A fitted model's guesses for known or invented materials

ML-r2SCAN predicts that a neutral O-site vacancy (VO) in Zn4Ta2O9 (space group P-3c1) has a net moment change per monovacancy (ΔM_vac) of 0.002 μB. ML-r2SCAN predicts that a neutral In-site vacancy (VIn) in Ca2Ti9InC2N8 (space group Pm) has a net moment change per monovacancy (ΔM_vac) of 0.003 μB. ML-r2SCAN predicts that a neutral O-site vacancy (VO) in Y2Er3Ag5O10 (space group Pnna) (remark: 4f moments left out) has a net moment change per monovacancy (ΔM_vac) of 0.001 μB. ML-HSE06+D3 predicts that a neutral S-site vacancy (VS) in Y2MgS4 (space group R-3m) has a net moment change per monovacancy (ΔM_vac) of 0.002 μB. ML-r2SCAN gives a neutral N-site vacancy (VN) in Zn3BN3 (space group P4/mmm) a net moment change per monovacancy (ΔM_vac) of 0.001 μB. ML-r2SCAN predicts that a neutral Se-site vacancy (VSe) in Ca2AgAlAs2Se (space group P2/m) has a net moment change per monovacancy (ΔM_vac) of 0.002 μB. ML-HSE06+D3 gives a neutral S vacancy in WNiS4 (space group Pm) a net moment change per monovacancy (ΔM_vac) of 0.003 μB. ML-r2SCAN gives a neutral N-site vacancy (VN) in HfGe2N4 (space group P4_122) a net moment change per monovacancy (ΔM_vac) of 0.058 μB. ML-r2SCAN gives a neutral Nb vacancy in AlMg4Nb3 (space group P63/mmc) a net moment change per monovacancy (ΔM_vac) of 0.005 μB. ML-r2SCAN gives a neutral O vacancy in Li3VO4 (space group Pmn21) a net moment change per monovacancy (ΔM_vac) of -0.004 μB. ML-r2SCAN gives a neutral O-site vacancy (VO) in Nd2MgZrO6 (space group P2_1/c) (remark: 4f moments left out) a net moment change per monovacancy (ΔM_vac) of -0.002 μB. ML-r2SCAN gives a neutral Rh vacancy in Rh3In7 (space group Im-3m) a net moment change per monovacancy (ΔM_vac) of -0.001 μB. ML-r2SCAN+rVV10 gives a neutral Br-site vacancy (VBr) in Ca5SbBr5 (space group C2/m) a net moment change per monovacancy (ΔM_vac) of 0.656 μB. ML-r2SCAN+rVV10 predicts that a neutral Se-site vacancy (VSe) in CsBaTeSe2 (space group P-1) has a net moment change per monovacancy (ΔM_vac) of -0.001 μB. ML-r2SCAN+U predicts that a neutral O-site vacancy (VO) in La2FeInO6 (space group P2_1/c) has a net moment change per monovacancy (ΔM_vac) of 0.008 μB. ML-r2SCAN gives a neutral N-site vacancy (VN) in LaTaON2 (space group P1) a net moment change per monovacancy (ΔM_vac) of 0.001 μB.